NbO (100)/YPtSb (110) interface / ML-r2SCAN+rVV10 (remark: this method failed a lab check) / work of interfacial separation 2.5 J/m2
ZnTe (100)/PbTe (100) interface / ML-r2SCAN+rVV10 (remark: this method failed a lab check) / work of interfacial separation 0.5 J/m2
Si2N2O (110)/BaSe (100) interface / ML-r2SCAN+rVV10 (remark: this method failed a lab check) / work of interfacial separation 1.1 J/m2
Pm-3m Ti3AlC(100) on Pnma BaAg2Se2(100) / ML-r2SCAN+rVV10 (remark: this method failed a lab check) / work of interfacial separation 2.2 J/m2
Pm-3m Ca3SnO(110) on R-3c GaF3(11-20), fit 3 / ML-r2SCAN+rVV10 (remark: this method failed a lab check) / work of interfacial separation 2.1 J/m2
tetragonal YSi2 (001)/AgTcO4 (001) interface / ML-r2SCAN+rVV10 (remark: this method failed a lab check) / work of interfacial separation 2.4 J/m2
WTe2 (001)/YF3 (010) interface / ML-r2SCAN+rVV10 (remark: this method failed a lab check) / work of interfacial separation 0.3 J/m2
KNiF3 (110)/Si3Ge (112) [diamond structure (110)] interface / ML-r2SCAN+rVV10 (remark: this method failed a lab check) / work of interfacial separation 1.4 J/m2
Fm-3m Co2MnSi(111) on P63/mmc NiSb(0001) / ML-r2SCAN+rVV10 (remark: this method failed a lab check) / work of interfacial separation 4.3 J/m2
BaHBr (001)/cubic PbTiO3 (100) interface / ML-r2SCAN+rVV10 (remark: this method failed a lab check) / work of interfacial separation 0.5 J/m2
InAs (110)/GaAs (110) interface, coincidence cell 3 / ML-r2SCAN+rVV10 (remark: this method failed a lab check) / work of interfacial separation 1.2 J/m2
Ga (001)/GeS (100) interface / ML-r2SCAN+rVV10 (remark: this method failed a lab check) / work of interfacial separation 0.5 J/m2